Rough figures, taken from calculations and perturbed at random.

For the band offset CBM(WS2) − CBM(BiTeBr) of monolayer WS2 stacked on monolayer BiTeBr, approximate r2SCAN+rVV10 with HSE06 band edges yields about 1.12 eV.
Approximate HSE06 complex binding energy (positive if bound) for neutral defects for Si on As's site next to Zn on Ga's site in zinc-blende GaAs (F-43m): about -0.01 eV.
The entry for a complex of lanthanum incorporated on the zirconium sublattice and nitrogen incorporated on the oxygen sublattice in monoclinic ZrO2 (No. 14) records the approximate r2SCAN lowest total energy found for defects 4.4 Å apart minus that of the nearest pair in the -2 charge state as about -0.02 eV.
Density functional theory with approximate r2SCAN with hybrid band edges puts the electron tunneling barrier for Zn0.9Y0.1O1.05 in contact with InAlAs2 (remark: a learned potential made the glass; this method failed its lab check) at -0.45 eV.
Within the approximate HSE06 with spin–orbit coupling approximation, the band offset VBM(InAs) − VBM(GaAs0.1875Sb0.8125) for an InAs/GaAsSb (Sb content 81.25%) heterostructure, strained to GaSb (001) takes the value about -0.57 eV.
Going by approximate HSE06 with spin–orbit coupling, the electron SBH shift for the In-on-Ge defect in atomic layer 4 (site 3, next to 1 Ge and 3 Si atoms) of the Si0.5Ge0.5/amorphous Ti0.50(Si,Ge)0.50 junction, sample 4 should be 0.6 eV.
The short answer is that the approximate r2SCAN+rVV10 with HSE06 band edges band offset CBM(InGaN2) − CBM(SiO2) for InGaN2(010) [Pmc21] [wurtzite (10-10)]/SiO2(001) [P41212] is about -3.08 eV.
The short answer is that the approximate r2SCAN ideal work of separation with unrelaxed surfaces for a W/HfSiO4 gate stack (remark: a learned potential made the glass) is 1.3 J/m2.
System: a crystalline Cu/HfO2 gate stack (remark: a learned potential made the glass); functional: approximate r2SCAN; ideal work of separation with unrelaxed surfaces: about 0.91 J/m2.
The value we adopt for the approximate r2SCAN+rVV10 with HSE06 band edges band offset CBM(InGaP2) − CBM(GdInO3) of P-4m2 InGaP2(100) [zincblende (110)] on P63cm GdInO3(11-20) (remark: 4f levels left out) is 0.0 eV.
